Rh2SnGa in Pmc21 by ML-r2SCAN, from the Fermi surface => direction-averaged plasma frequency 4.05 eV
Mg<sub>8</sub>ZnN<sub>6</sub> in P6<sub>3</sub>/mcm, lithium atom occupying a magnesium lattice site (Li<sub>Mg</sub>) by an ML model of the study of a defect (r2SCAN, against HSE06's band edges) (remark: further charges may be stable) => defect formation energy E<sub>f</sub> (E<sub>F</sub> at midgap, most favorable chemical potentials) 1.50 eV
interface of In<sub>0.25</sub>Al<sub>0.0625</sub>Ga<sub>0.6875</sub>Sb with InAlAs (6.25% In) (substrate: AlSb(001)) by ML-HSE06 with spin–orbit coupling (remark: this method failed a lab check) => conduction band offset ΔE<sub>c</sub> (positive if lower in In<sub>0.25</sub>Al<sub>0.0625</sub>Ga<sub>0.6875</sub>Sb) -0.08 eV
Ba<sub>8</sub>Sr<sub>3</sub> in Pmmn by ML-DFT-r2SCAN => ΔE<sub>f</sub> -0.01 eV/atom
Al (110)/ML GeS contact by ML-r2SCAN+rVV10 with HSE06 band edges (remark: this method failed a lab check) => n-type barrier height 0.88 eV
interface of β-(In<sub>0.125</sub>Ga<sub>0.875</sub>)<sub>2</sub>O<sub>3</sub> with β-(In<sub>0.25</sub>Ga<sub>0.75</sub>)<sub>2</sub>O<sub>3</sub> (substrate: β-Al<sub>0.25</sub>Ga<sub>1.75</sub>O<sub>3</sub>(010)) by an ML model of a dielectric-dependent hybrid with spin–orbit coupling (remark: this method failed a lab check) => conduction band offset ΔE<sub>c</sub> (positive if lower in β-In<sub>0.25</sub>Ga<sub>1.75</sub>O<sub>3</sub>) -0.28 eV
NaAs<sub>4</sub>S<sub>6</sub>I in C2/m by ML-HSE06+D3 => ΔE<sub>f</sub> -0.30 eV/atom
amorphous Hf58Mo34La8 oxide by ML-r2SCAN with HSE06's shift (remark: a learned potential made the glass; this method failed a lab check) => estimated Tauc band gap 4.00 eV
LiAu<sub>3</sub>Sn<sub>4</sub>(10-10) slab in P6<sub>3</sub>mc by ML-DFT-r2SCAN => workfunction 4.10 eV
Co<sub>3</sub>S<sub>4</sub>O<sub>10</sub>Cl<sub>2</sub> in C2/m by ML-r2SCAN+U (remark: without LO-TO splitting) => highest optical phonon frequency at Γ 1154 cm-1
P42/mnm MoO2(100) on C2/c LaNbO4(110) by ML-r2SCAN+rVV10 (remark: this method failed a lab check) => work per unit area to separate the interface into two free surfaces 0.58 J/m2
Sn (100) grown on Ag<sub>2</sub>BaS<sub>2</sub> (0001) by ML-r2SCAN+rVV10 (remark: this method failed a lab check) => work per unit area to separate the interface into two free surfaces 0.80 J/m2
Au<sub>2</sub>InSb(211) slab in I4/mmm by ML-DFT-r2SCAN => workfunction 4.44 eV
Ga<sub>2</sub>AsSb (001) covered by Ta<sub>2</sub>Si by ML-r2SCAN with HSE06 band edges (remark: this method failed a lab check) => n-type barrier height 0.13 eV
ordered Hg<sub>0.25</sub>Zn<sub>0.75</sub>InGeN<sub>3</sub> in P2<sub>1</sub> by ML-DFT-r2SCAN => ion-clamped dielectric constant (r²SCAN) 6.70
CsIrTe<sub>2</sub> in R-3m by ML-r2SCAN+rVV10 => electron band mass 0.32 mₑ